Approximate values from a learned model for known or invented materials:

Formula & Symmetry & Method & Result \\
\hline
Au$_5$Pt$_5$Zn$_2$Mg$_2$ & P3m1 & ML-r²SCAN & imaginary part of the interband dielectric function at 5 eV 5.54 \\
C8H17BrAg2Ba3O2P & P-1 & ML-r²SCAN with spin–orbit coupling & bandgap (r2SCAN, SOC included) 3.06 eV \\
Ga$_3$CuY$_2$ & P-3m1 & ML-r²SCAN & optical reflectivity R at 633 nm 53.2 % \\
cubic ZrO$_2$(111) on a hexagonal TlInS$_2$(0001) substrate & - & ML-r²SCAN+rVV10 & interface dipole Δ 0.00 eV \\
Mg$_2$CsTeH$_5$ & P2 & ML-r²SCAN+rVV10 & energy difference between the first and second conduction bands 0.41 eV \\
Y$_4$C$_3$ & I4/mmm & ML-r²SCAN & net magnetization 0.001 Bohr magnetons per atom \\
TaScBiO$_6$ & P4$_2$nm & ML-r²SCAN & ω$_p$,max 2.35 eV \\
GaAg$_2$Ca$_3$ & P4/mmm & ML-r²SCAN & mean atomic volume 24.8 Å^3/atom \\
NaPd3Ga2 & P6/mmm & ML-r²SCAN & net magnetization 0.000 Bohr magnetons per atom \\
Zr$_4$N & Cmmm & ML-r²SCAN & optical reflectivity R at 650 nm 55.5 % \\
TaSmNaKS$_5$ & R3m & ML-r²SCAN & E$_{ZPE}$ 33.9 meV/atom \\
W$_2$Ba$_3$Se$_4$S$_3$ & Amm2 & ML-r²SCAN+rVV10 & mass density 6.17 g cm⁻³ \\